At the ML-r²SCAN with HSE06 band edges level, YNi3 on Ge(110) (remark: this method failed a lab check) shows an electron Schottky barrier of 0.5 eV.

According to ML-r²SCAN with HSE06 band edges, La4Rh3/6H-SiC (0001) (remark: this method failed a lab check) has an electron Schottky barrier of 0.9 eV.

According to ML-r²SCAN with HSE06 band edges, Ni3Ge on AlAs(001) (remark: this method failed a lab check) has an electron Schottky barrier of 0.9 eV.

According to ML-r²SCAN with HSE06 band edges, PtGe2/6H-SiC (000-1) (remark: this method failed a lab check) has an electron Schottky barrier of 1.1 eV.